Machine-learning estimates, not calculations

- Pm-3m NbRh3(110) on P6/mmm HfB2(0001): ML-estimated r2SCAN+rVV10 interfacial work of separation 6.07 J m-2
- Cmcm TaB(111) on P4/mmm TaRu(110): ML-estimated r2SCAN+rVV10 interfacial work of separation 5.31 J m-2
- Sm(0001) with a Ni3Sn4(100) overlayer: ML-estimated r2SCAN+rVV10 interfacial work of separation 3.1 J m-2
- P63/mmc Cd(0001) on Pnma SnSe(100): ML-estimated r2SCAN+rVV10 (remark: this method failed a lab check: work of separation) interfacial work of separation 0.53 J m-2